Values estimated by a neural network for materials that may not exist (not first-principles results)

Q: What does ML-r2SCAN+rVV10 with HSE06 band edges give for orthorhombic Na3AgO2(112)/cubic MgSe2(110)?
A: The valence band discontinuity ΔEv (positive if higher in Na3AgO2) is 0.61 eV.

Q: What does an ML model of a dielectric-dependent hybrid + spin-orbit coupling give for the β-AlInO3/β-(AlxIn1−x)2O3 (x = 0.75) heterojunction, coherently strained to (001)-oriented β-Ga2O3 (remark: this method failed a lab check)?
A: The conduction band discontinuity ΔEc (positive if higher in β-Al1.5In0.5O3) is 0.69 eV.

Task: estimate the ML-r2SCAN with HSE06 band edges result for diamond(100) covered by Ta5Si3 (remark: this method failed a lab check).
Answer: ΦBn 4.17 eV

Q: What does an ML model of the study of a defect (r2SCAN, against HSE06's band edges) give for silver at an interstitial site in B31BeN31O (R3m) (remark: further charges may be stable)?
A: The ΔEf of the defect at midgap under optimal growth conditions for its formation is 8.67 eV.